Estimates for ideal, clean interfaces

When the α-W(110)/CoGa(111) interface is calculated with ML-estimated r2SCAN+rVV10, the interface separation energy is 4.95 J/m2. When the Ba2ZrS4(001)/trigonal GeO2(10-11) interface is calculated with ML-estimated r2SCAN+rVV10, the interface separation energy is 1.35 J/m2. We ran ML-estimated r2SCAN+rVV10 on the Zr5Al3C(10-10)/NiMnSb(110) interface and found that its interface separation energy is 2.75 J/m2. We ran ML-estimated r2SCAN+rVV10 on the LaMg(110)/CaO(100) interface (remark: this method failed a lab check: work of separation) and found that its interface separation energy is 0.82 J/m2. We ran ML-estimated r2SCAN+rVV10 on Fm-3m K2SnCl6(100) on P4/nmm BaHI(001) and found that its interface separation energy is 0.18 J/m2. We ran ML-estimated r2SCAN+rVV10 on the YScO3(100)/BaSrTi2O6(100) [perovskite (110)] interface and found that its interface separation energy is 2.68 J/m2. We ran ML-estimated r2SCAN+rVV10 on the CaF2(110)/Rh2O3(100) interface and found that its interface separation energy is 1.19 J/m2. We ran ML-estimated r2SCAN+rVV10 on the cubic BN(110)/As2Se3(010) interface and found that its interface separation energy is 0.34 J/m2. We ran ML-estimated r2SCAN+rVV10 on Fm-3m CeO2(111) on Fdd2 Sr3P4(010) and found that its interface separation energy is 0.84 J/m2. When the TbHg(100)/MgIn2S4(100) interface is calculated with ML-estimated r2SCAN+rVV10 (remark: this method failed a lab check: work of separation), the interface separation energy is 3.23 J/m2. We ran ML-estimated r2SCAN+rVV10 on the TmAu(110)/Pd3Sn(110) interface and found that its interface separation energy is 3.32 J/m2. We ran ML-estimated r2SCAN+rVV10 on the TbTe(100)/ZrB2(10-11) interface and found that its interface separation energy is 1.41 J/m2. When the RuAl(100)/OsP2(010) interface is calculated with ML-estimated r2SCAN+rVV10 (remark: this method failed a lab check: work of separation), the interface separation energy is 4.72 J/m2. When Fm-3m HfN(100) on I-42m Cu2HgSiTe4(001) is calculated with ML-estimated r2SCAN+rVV10 (remark: this method failed a lab check: work of separation), the interface separation energy is 1.4 J/m2. We ran ML-estimated r2SCAN+rVV10 on the TiAl(101)/rhombohedral MoB2-structured MoB2(01−12) interface (remark: this method has passed no lab check, and failed one on pairs that react) and found that its work of interfacial separation per unit area is 3.92 J/m2. When P63/mmc WS2(0001) on I4/mmm Ba2HfS4(110) is calculated with ML-estimated r2SCAN+rVV10, the interface separation energy is 0.21 J/m2.